ML estimates for known or invented materials:

ML-r2SCAN+rVV10 run on bilayer MnSb2Te4 (remark: this method failed a lab check) finished: work of separation = 0.314 J/m²
ML-r2SCAN+rVV10 run on bilayer of Ta₃SI₇ (remark: this method failed a lab check) finished: work of separation = 0.262 J/m²
ML-r2SCAN+rVV10 run on bilayer of Zr₂AsTe₂ (remark: this method failed a lab check) finished: work of separation = 0.359 J/m²
ML-r2SCAN+rVV10 run on bilayer WICl5 (remark: this method failed a lab check) finished: work of separation = 0.206 J/m²